Machine-learning estimates:

Ba9CaSc8Al3Zn12 (space group Pm) by ML-DFT (r2SCAN) -> formation energy -0.21 eV per atom
Mo(110) on HfGeO4(112) (scheelite structure) by ML-r²SCAN+rVV10 (remark: this method failed a lab check) -> work of separation 2.52 J/m²